Estimated by a model fitted to DFT

ML-predicted DFT-HSE06 gives the gallium-oxygen pair (Ga_C–O_i) in 4H-SiC a binding energy of the complex (Fermi level in the middle of the gap, energy released on pairing) of 0.51 eV.
ML-DFT-HSE06 gives the fluorine-cobalt pair (F_O–Co_i) in Hf1 O4 Zr1 in Pc (ordered alloy phase) (remark: shallow levels aren't counted) an E_CBM - E(+3/+4) of 4.27 eV.
ML-estimated DFT-HSE06 gives the gallium-fluorine pair (Ga_Cd–F_i) in zinc blende CdTe a binding energy of the complex (Ga_Cd^{+1} + F_i^{-1} ⇌ (Ga_Cd–F_i)^{0}, energy released on pairing) of 0.46 eV.
surrogate DFT-HSE06 gives the sodium-titanium pair (Na_W–Ti_W) in tungstenite (WS2) in P6_3/mmc a binding energy of the complex (Fermi level at the conduction band minimum, energy released on pairing) of -1.6 eV.
surrogate DFT-HSE06 predicts that the silicon-copper pair (Si_C–Cu_i) in cubic diamond (C) has a binding energy of the complex (neutral defects, energy released on pairing) of 0.18 eV.
ML-estimated DFT-r2SCAN predicts that N_i diffusion in rhombohedral YOF (singly negative) has a migration barrier of 1.77 eV.
ML-predicted DFT-HSE06 gives Ag on Si's site next to interstitial F in diamond cubic Si in Fd-3m a binding energy of the complex (Ag_Si^{0} + F_i^{+1} ⇌ (Ag_Si–F_i)^{+1}, energy released on pairing) of 0.76 eV.
ML-estimated DFT-HSE06 gives the phosphorus-hydrogen pair (P_Zr–H_i) in monoclinic ZrO2 in P2_1/c a binding energy of the complex (P_Zr^{-1} + H_i^{-1} ⇌ (P_Zr–H_i)^{-2}, energy released on pairing) of 1.03 eV.
ML-DFT-HSE06 predicts that the beryllium-nitrogen pair (Be_i–N_i) in beta-Si3N4 has a binding energy of the complex (Be_i^{+2} + N_i^{0} ⇌ (Be_i–N_i)^{+2}, energy released on pairing) of 0.97 eV.
ML-estimated DFT-HSE06 predicts that the rhenium-fluorine pair (Re_Ga–F_i) in wurtzite GaN in P6_3mc has a binding energy of the complex (Re_Ga^{+3} + F_i^{-1} ⇌ (Re_Ga–F_i)^{+2}, energy released on pairing) of 1.57 eV.
ML-estimated DFT-HSE06 gives the rhenium-rhenium pair (Re_Mo–Re_Mo) in molybdenite (MoS2) in P6_3/mmc (remark: shallow levels aren't counted) an E(+1/+2) - E_VBM of 0.43 eV.
ML-predicted DFT-HSE06 predicts that the bromine-silicon pair (Br_O–Si_In) in Ga1 In1 O4 Zn1 in P2/m (ordered alloy phase) has a binding energy of the complex (Fermi level at the conduction band minimum, energy released on pairing) of -0.09 eV.
ML-DFT-HSE06 predicts that the chromium-fluorine pair (Cr_i–F_i) in zinc blende SiGe (ordered alloy phase) has a binding energy of the complex (neutral defects, energy released on pairing) of 1.55 eV.
ML-estimated DFT-HSE06 predicts that the magnesium-phosphorus pair (Mg_Ca–P_Ca) in Ca1 F2 in Fm-3m has a binding energy of the complex (Mg_Ca^{-1} + P_Ca^{-3} ⇌ (Mg_Ca–P_Ca)^{-4}, energy released on pairing) of 0.26 eV.
ML-DFT-HSE06 gives the germanium-manganese pair (Ge_Al–Mn_i) in 2H-AlN a binding energy of the complex (Fermi level at the conduction band minimum, energy released on pairing) of 0.98 eV.
ML-predicted DFT-HSE06 predicts that the silver-germanium pair (Ag_Zn–Ge_Zn) in wurtzite ZnO in P6_3mc has a binding energy of the complex (Ag_Zn^{0} + Ge_Zn^{+2} ⇌ (Ag_Zn–Ge_Zn)^{+2}, energy released on pairing) of 0.35 eV.
estimated DFT-HSE06 gives the germanium-molybdenum pair (Ge_Zn–Mo_Zn) in sphalerite ZnTe a binding energy of the complex (Ge_Zn^{+2} + Mo_Zn^{0} ⇌ (Ge_Zn–Mo_Zn)^{+2}, energy released on pairing) of 0.1 eV.
ML-predicted DFT-HSE06 gives the carbon-scandium pair (C_B–Sc_B) in c-BN a binding energy of the complex (C_B^{+1} + Sc_B^{0} ⇌ (C_B–Sc_B)^{+1}, energy released on pairing) of 0.32 eV.
surrogate DFT-HSE06 predicts that Ti on Ga's site next to a vacancy of Sb in zinc-blende GaSb in F-43m has a binding energy of the complex (Ti_Ga^{+1} + V_Sb^{-1} ⇌ (Ti_Ga–V_Sb)^{0}, energy released on pairing) of 0.73 eV.
ML-estimated DFT-HSE06 predicts that Sn migration by the interstitial mechanism in Sc2O3 in Ia-3 (bixbyite, charge 0) has a migration barrier of 1.17 eV.
ML-DFT-HSE06 gives the germanium-magnesium pair (Ge_La–Mg_La) in hexagonal La2O3 in P-3m1 (remark: shallow levels aren't counted) an E(0/+2) - E_VBM of 0.8 eV.
estimated DFT-HSE06 predicts that the potassium-nitrogen pair (K_Hf–N_O) in ferroelectric orthorhombic HfO2 (remark: shallow levels aren't counted) has an E(+1/+2) - E_VBM of 1.6 eV.
surrogate DFT-HSE06 predicts that the nitrogen-fluorine pair (N_Se–F_i) in cubic ZnSe has a binding energy of the complex (N_Se^{-1} + F_i^{+1} ⇌ (N_Se–F_i)^{0}, energy released on pairing) of 1.31 eV.
ML-predicted DFT-r2SCAN gives Zr migration by the interstitial mechanism in Cu2O in Pn-3m (cuprite, charge +2) a migration barrier of 0.63 eV.